Surrogate-model predictions

Task: estimate the ML-estimated r²SCAN+rVV10 result for the Pnma IrSi(010)/Pm-3m TiIr3(111) interface.
Answer: work of separation 4.49 J/m²

Q: What does ML-estimated r²SCAN+rVV10 give for the I4/mmm La2BiO2(103)/Pm-3m LaZn(100) interface?
A: The work of separation is 1.46 J/m².

Q: What does ML-estimated r²SCAN+rVV10 give for the Fm-3m Al(110)/Pnma Ni2Ge(101) interface?
A: The work of separation is 3.03 J/m².

Q: What does ML-estimated r²SCAN+rVV10 give for P63/mmc Ti(0001) on Pnma Sr2Si(100) (remark: this method failed a lab check: work of separation)?
A: The work of separation is 1.62 J/m².